Estimated by a model fitted to DFT

We ran ML-r2SCAN on migration of interstitial bismuth in CaF2 (Fm-3m) (fluorite-type, charge +3) and found that its kinetic barrier to long-range diffusion is 1.95 eV.
When substitutional P on the O sublattice diffusing with a O vacancy [+1] in monoclinic HfO2 is calculated with ML-estimated r2SCAN, the hopping barrier for long-range diffusion is 2.59 eV.
We ran surrogate HSE06 on the Ca_W-Ga_S pair in 2H-WS2 and found that its binding energy (positive if they attract) (between neutral defects) is 1.46 eV.
When Si at a site normally held by Ga next to the Ta-on-Ga substitution in monoclinic Ga2O3 is calculated with estimated HSE06 (remark: shallow levels aren't counted), the position of the +2/+1 level above the VBM is 3.55 eV.
We ran estimated HSE06 on interstitial Cu next to interstitial Li in diamond-cubic Ge (Fd-3m) (remark: shallow levels aren't counted) and found that its energy of the +2/0 transition above the valence band top is 0.64 eV.
When Co migration by the interstitial mechanism in SiC (F-43m) (3C, charge +2) is calculated with ML-estimated HSE06, the migration barrier is 2.56 eV.
When the Y_In-V_O complex in InGaZnO4 (P2/m) (an ordered alloy) is calculated with ML-estimated HSE06, the complex binding energy for total charge 0 is -0.2 eV.
We ran estimated HSE06 on Fe substituting for Si paired with one C atom in place of a host O atom at nearest-neighbour distance in Si2N2O (Cmc21) and found that its binding energy of the pair in charge state 0 is 1.66 eV.